Estimates for ideal, clean interfaces

Task: estimate the ML-r²SCAN+rVV10 result for Mo3Ge (100) grown on SnO2 (100) (remark: this method failed a lab check: work of separation).
Answer: work of interfacial separation 2.59 J/m^2

Task: estimate the ML-r²SCAN+rVV10 result for Fe (110) in contact with InTaO4 (010) (remark: this method failed a lab check: a work of adhesion's change between two substrates).
Answer: work of separation (WoS) 2.04 J/m^2

Q: What does ML-r²SCAN+rVV10 give for P6/mmm AlB2(10-12) on Fm-3m Pd(110)?
A: The work of interfacial separation is 4.56 J/m^2.

Q: What does ML-r²SCAN+rVV10 give for Ni (111) grown on ZrPtGe (100)?
A: The work of interfacial separation is 4.06 J/m^2.

Q: What does ML-r²SCAN+rVV10 give for Cd (10-10) grown on Ti3AlN (100)?
A: The work of interfacial separation is 2.13 J/m^2.

Q: What does ML-r²SCAN+rVV10 give for YMg (100) grown on PrMg2 (100)?
A: The work of interfacial separation is 1.88 J/m^2.

Task: estimate the ML-r²SCAN+rVV10 result for SiGe (110) grown on AlInN2 (100) [wurtzite (11-20)].
Answer: work of interfacial separation 2.18 J/m^2

Task: estimate the ML-r²SCAN+rVV10 result for F-43m AlP(111)B on P-3m1 CaZn2P2(0001).
Answer: work of interfacial separation 0.83 J/m^2

Q: What does ML-r²SCAN+rVV10 give for Nb2AlC (10-10) grown on Th (111)?
A: The work of interfacial separation is 2.45 J/m^2.

Q: What does ML-r²SCAN+rVV10 give for Im-3m Fe(110) on Pm-3m ThTe(111)?
A: The work of interfacial separation is 2.72 J/m^2.

Q: What does ML-r²SCAN+rVV10 give for V3Si (110) grown on NbB2 (10-11)?
A: The work of interfacial separation is 4.3 J/m^2.

Q: What does ML-r²SCAN+rVV10 give for K2SnCl6 (100) grown on MgH2 (110)?
A: The work of interfacial separation is 0.31 J/m^2.